Estimates, from a fitted model

Each compound, then its ML-estimated Debye temperature [K]
CrSi4Tm | 500
Cs3DyV2O8 | 264
LaNi2P1.2Ge0.8 | 380
Al3MnRh | 452
KP2 | 244
Mn2Ir2O7 | 445
Cr2C | 662
KBi | 127